Estimated by a model fitted to DFT

| formula | method | work of separation per unit area [J/m²] |
|---|---|---|
| HfSi(110) covered by HfB2(10-11) | ML-estimated r²SCAN+rVV10 | 2.94 |
| CaAg(111) covered by Ag(111) | ML-estimated r²SCAN+rVV10 | 1.78 |